{"compound": "Ge–Al0.6875Ga0.3125As0.6875Sb0.3125 heterointerface, strained to GaAs0.5P0.5 (001)", "method": "ML-HSE06+SOC", "remark": "this method failed a lab check", "hole barrier from the first layer into the second [eV]": 0.48}
{"compound": "amorphous Al0.43Ta0.35Si0.22O1.96", "method": "ML-r2SCAN", "remark": "a learned potential made the glass", "predicted gap with tail states [eV]": 3.78}
{"compound": "In2AsP(001)–Pd3Sn interface", "method": "ML-r2SCAN", "interface energy [J/m²]": 0.49}
{"compound": "monoclinic BiCa3O6", "space_group": "C2/c, #15", "system": "(11-2) facet", "method": "ML-r2SCAN", "adsorption energy of F by r2SCAN [eV]": 0.26}
{"compound": "triclinic NpAcBaGeN5", "space_group": "P-1, #2", "system": "(201) facet", "method": "ML-r2SCAN", "ionization energy [eV]": 3.37}
{"compound": "amorphous As28S11Sb13Se48", "method": "an ML model of a learned potential", "density [g/cm³]": 4.35}
{"compound": "cubic AgCd2Sc", "space_group": "F-43m, #216", "system": "(100) facet", "method": "ML-r2SCAN", "surface energy [J/m2]": 1.10}
{"compound": "trigonal Ti6OV2", "space_group": "P-31m, #162", "method": "ML-r2SCAN", "phonon-limited resistivity at 300 K [μΩ cm]": 130}
{"compound": "rhombohedral germanium", "space_group": "R-3m, #166", "system": "dilute Cu impurity", "method": "ML-r2SCAN+rVV10", "heat of solution from its element [eV]": 1.22}
{"compound": "R-3m Ca2PI(0001) on Pmn21 Cu2MgSiSe4(010)", "method": "ML-r2SCAN+rVV10", "remark": "this method failed a lab check", "work of separation [J/m²]": 0.21}
{"compound": "K4SnTe3", "space_group": "I4/mcm", "method": "ML-r2SCAN+rVV10", "bulk modulus [GPa]": 17.3}
{"compound": "amorphous Ge26S42Te32", "method": "ML-r2SCAN+rVV10", "remark": "a learned potential made the glass", "Young's modulus [GPa]": 17.4}
{"compound": "Ta3Bi on amorphous HfSiO4", "method": "ML-r2SCAN", "remark": "a learned potential made the glass", "unrelaxed work of separation [J/m²]": 0.40}
{"compound": "hexagonal Mn12Tb2P7", "space_group": "P-6, #174", "method": "ML-r2SCAN", "remark": "4f levels left out", "predicted band gap [eV]": 0.00}
{"compound": "cubic NiV6Si", "space_group": "Pm-3, #200", "system": "(110) facet", "method": "ML-r2SCAN", "surface energy [J/m2]": 2.88}
{"compound": "tetragonal lithium metathioborate", "space_group": "P-4, #81", "method": "ML-r2SCAN", "bulk modulus [GPa]": 71}